Surrogate-model predictions

{"formula": "film of hexagonal Zr(0001) on cubic ZnSe(110)", "xc": "ML-estimated r2SCAN+rVV10", "remark": "this method failed a lab check: work of separation", "work per unit area to separate the interface into two free surfaces [J m-2]": 2.33}
{"formula": "film of tetragonal AgLaOS(102) on tetragonal CdGeAs₂(101)", "xc": "ML-estimated r2SCAN+rVV10", "work per unit area to separate the interface into two free surfaces [J m-2]": 0.45}
{"formula": "film of tetragonal V₃B₂(201) on tetragonal TiH₂(101)", "xc": "ML-estimated r2SCAN+rVV10", "work per unit area to separate the interface into two free surfaces [J m-2]": 3.54}
{"formula": "film of orthorhombic MoP₂(010) on rhombohedral NaNO₃(10-14)", "xc": "ML-estimated r2SCAN+rVV10", "remark": "this method failed a lab check: work of separation", "work per unit area to separate the interface into two free surfaces [J m-2]": 0.27}
{"formula": "film of hexagonal ZrB₂(10-11) on trigonal Ta₂C(0001)", "xc": "ML-estimated r2SCAN+rVV10", "work per unit area to separate the interface into two free surfaces [J m-2]": 4.65}
{"formula": "film of hexagonal Sc₅Ge₃(10-11) on tetragonal BaTiO₃(210)", "xc": "ML-estimated r2SCAN+rVV10", "remark": "this method failed a lab check: work of separation", "work per unit area to separate the interface into two free surfaces [J m-2]": 2.21}
{"formula": "film of rhombohedral RbDyO₂(10-11) on chalcopyrite MgGeP₂(110)", "xc": "ML-estimated r2SCAN+rVV10", "work per unit area to separate the interface into two free surfaces [J m-2]": 0.82}
{"formula": "P4/nmm LaCuOSe(102) on Cmcm Sr3Sn2O7(100)", "xc": "ML-estimated r2SCAN+rVV10", "work per unit area to separate the interface into two free surfaces [J m-2]": 1.07}
{"formula": "film of B2 TiRe(110) on hexagonal Mg(0001)", "xc": "ML-estimated r2SCAN+rVV10", "work per unit area to separate the interface into two free surfaces [J m-2]": 2.89}
{"formula": "film of tetragonal ThOSe(001) on monoclinic Bi₂In₄S₉(100)", "xc": "ML-estimated r2SCAN+rVV10", "work per unit area to separate the interface into two free surfaces [J m-2]": 0.38}
{"formula": "Fm-3m Co2MnSi(110) on Pnma Ca3SiO(100)", "xc": "ML-estimated r2SCAN+rVV10", "remark": "this method failed a lab check: work of separation", "work per unit area to separate the interface into two free surfaces [J m-2]": 1.64}
{"formula": "film of cubic PdCu₃(110) on orthorhombic NiSi(111)", "xc": "ML-estimated r2SCAN+rVV10", "work per unit area to separate the interface into two free surfaces [J m-2]": 3.81}
{"formula": "film of hexagonal Tc(10-10) on monoclinic NbAs₂(20-1)", "xc": "ML-estimated r2SCAN+rVV10", "work per unit area to separate the interface into two free surfaces [J m-2]": 3.56}
{"formula": "film of hexagonal La(0001) on tetragonal TiAl(101)", "xc": "ML-estimated r2SCAN+rVV10", "work per unit area to separate the interface into two free surfaces [J m-2]": 2.4}
{"formula": "P6222 NbGe2(10-11) on P63mc CdS(10-10)", "xc": "ML-estimated r2SCAN+rVV10", "remark": "this method failed a lab check: work of separation", "work per unit area to separate the interface into two free surfaces [J m-2]": 0.91}
{"formula": "interface between Zr(0001) and diamond-structured C(001)", "xc": "ML-estimated r2SCAN+rVV10", "remark": "this method failed its lab check", "reversible work per unit area to separate the interface into two free surfaces [J m-2]": 4.46}